Estimated by a model fitted to DFT

At the estimated HSE06 level, the B(Hf)-As(Hf) complex in baddeleyite-type hafnia (remark: shallow levels aren't counted) shows an E(0/1+) - E_VBM of 0.88 eV.

At the estimated HSE06 level, S on N's site next to Y on Al's site in wurtzite AlN (space group P63mc) (remark: shallow levels aren't counted) shows an E(1-/0) - E_VBM of 5.6 eV.

According to ML-estimated HSE06, interstitial C next to interstitial H in β-Ga2O3 (space group C2/m) (remark: shallow levels aren't counted) has an E(1+/2+) - E_VBM of 2.47 eV.

At the ML-HSE06 level, As on N's site next to Sr on Ga's site in wurtzite GaN (space group P63mc) (remark: shallow levels aren't counted) shows an E(1+/2+) - E_VBM of 0.43 eV.